According to ML-r2SCAN, Al6Si2Sr [C2/m] has a reflectivity at the dip of 70 %.
At the ML-r2SCAN level, InLaPdPt [P-6m2] shows a reflectivity at the dip of 36 %.
According to ML-r2SCAN, CoGa2Rh [P4/mmm] has a reflectivity at the dip of 43 %.
At the ML-r2SCAN level, NiSi3Sr2 [P6/mmm] shows a reflectivity at the dip of 32 %.